Neural-network predictions for known or invented materials (not calculations):

1. tetragonal CuZn₂TaS₄ [I-42m], neutral vacancy on the copper sublattice, Cu-rich growth conditions: ML-r2SCAN+rVV10 E_form 0.26 eV